Properties predicted by machine learning for known or invented materials:

ML-DFT (r2SCAN) run on a-SiO2/a-HfO2 interface with Ti–Ra oxide interlayer (cation ratio 75:25) (remark: a learned potential made the glass; this method failed a lab check; the HfO2 is largely crystalline) finished: change in threshold voltage = -0.479 V
ML-DFT (r2SCAN) run on amorphous SiO2/HfO2 with an oxide layer of 75% B and 25% Lu (remark: a learned potential made the glass; this method failed a lab check; the HfO2 is largely crystalline) finished: change in threshold voltage = -0.185 V
ML-DFT (r2SCAN) run on amorphous SiO2/HfO2 with an oxide layer of 50% In and 50% Ga (remark: a learned potential made the glass; this method failed a lab check; the HfO2 is largely crystalline) finished: change in threshold voltage = -0.038 V
ML-DFT (r2SCAN) run on amorphous SiO2/HfO2 with a dipole layer of Ti oxide (3.6×10¹⁴ cations/cm²) (remark: a learned potential made the glass; this method failed a lab check; the HfO2 is largely crystalline) finished: change in threshold voltage = -0.090 V
ML-DFT (r2SCAN) run on a-SiO2/a-HfO2 interface with Ta–Nd oxide interlayer (cation ratio 75:25) (remark: a learned potential made the glass; this method failed a lab check; the HfO2 is largely crystalline) finished: change in threshold voltage = -0.223 V
ML-DFT (r2SCAN) run on a-SiO2/a-HfO2 interface with La–Tc oxide interlayer (cation ratio 50:50) (remark: a learned potential made the glass; this method failed a lab check; the HfO2 is largely crystalline) finished: change in threshold voltage = -0.470 V
ML-DFT (r2SCAN) run on amorphous SiO2/HfO2 with an oxide layer of Te, at 10.9×10¹⁴ cations/cm² (remark: a learned potential made the glass; this method failed a lab check; the HfO2 is largely crystalline) finished: change in threshold voltage = -0.913 V
ML-DFT (r2SCAN) run on a-SiO2/a-HfO2 interface with U–Al oxide interlayer (cation ratio 75:25) (remark: a learned potential made the glass; this method failed a lab check; the HfO2 is largely crystalline) finished: change in threshold voltage = -0.115 V